Estimated by a model fitted to DFT

At the ML-estimated HSE06 level, the nearest-neighbour configuration of one Mn atom in an interstitial position and Ca occupying one Hf site in monoclinic HfO2 in P21/c shows a defect-pair binding energy for Ca_Hf(-2) + Mn_i(+1) → Ca_Hf–Mn_i(-1) of 0.95 eV.